Values estimated by a neural network for materials that may not exist (not first-principles results).

Crystal & Symmetry & Functional & Optical dielectric constant \\
\hline
YbBi2O4I & P4/mmm & ML-HSE06 hybrid DFT & 5.58 \\
hexagonal Tl3(SO3)F & P63/m & ML-HSE06 hybrid DFT & 4.06 \\